Mo$_3$V/a-Al$_2$O$_3$ interface; ML-r²SCAN (remark: a learned potential made the glass); rigid work of separation: 2.39 J m-2
InAs/AlP0.3125Sb0.6875 on InP(001); ML-HSE06+SOC (remark: this method failed a lab check); conduction band offset (AlP$_{0.3125}$Sb$_{0.6875}$ relative to InAs): 0.99 eV
YOF (0001) covered by Mg (0001); ML-r²SCAN+rVV10 with HSE06 band edges; electron barrier height: 1.80 eV
Y$_3$TaO$_7$ in C222$_1$, Pd$_\text{Y}$; an ML model of the study of a defect (r²SCAN, against HSE06's band edges) (remark: further charges may be stable); E$_{form}$ (mid-gap Fermi level, growth conditions favoring the defect): 1.52 eV
Cs$_2$AgBr$_7$ (001) surface in I4/mmm; ML-r²SCAN+rVV10; surface energy per unit area: 0.20 J m-2
Y$_2$Pt$_3$Zn$_5$ in Cmc2$_1$; ML-r²SCAN; E$_{form}$: -0.78 eV/atom
MnPt$_3$ in Pm$\bar{3}$m, Pt/Mn site exchange, charge: 0; ML-r²SCAN; energy cost of swapping two nearby atoms: 1.14 eV
Sr$_3$YRhO$_6$ in R$\bar{3}$c; ML-r²SCAN and HSE06; static relative permittivity: 13.1
Ag$_2$HgSiTe$_3$S in Cm; ML-DD-RSH-CAM with spin-orbit coupling; estimated electronic band gap: 1.00 eV
SrBe$_{13}$ in Fm$\bar{3}$c; ML-r²SCAN; shear modulus: 115 GPa
Y2Pt2Ga in C2/c, Y migration by the vacancy mechanism, path: the easiest; ML-r²SCAN on a learned potential's paths; diffusion energy barrier: 1.41 eV
InI$_2$Cl in P6$_3$/mmc; ML-HSE06; estimated electronic band gap: 2.57 eV